Surrogate-model predictions

We ran ML-estimated r²SCAN+rVV10 on a film of PdGa(111) (P2₁3) on AuSn(0001) (P6₃/mmc) and found that its interfacial work of separation is 2.4 J m-2. We ran ML-estimated r²SCAN+rVV10 on Pnnm CaBr2(010) on Fm-3m Na2Te(111) and found that its interfacial work of separation is 0.2 J m-2. When a film of RuB₂(110) (Pmmn) on NbAu₂(112̄0) (P6/mmm) is calculated with ML-estimated r²SCAN+rVV10, the interfacial work of separation is 4.2 J m-2. When a film of NiSb(101̄0) (P6₃/mmc) on GdTaO₄(010) (P2/c) is calculated with ML-estimated r²SCAN+rVV10 (remark: this method failed a lab check: work of separation), the interfacial work of separation is 0.3 J m-2.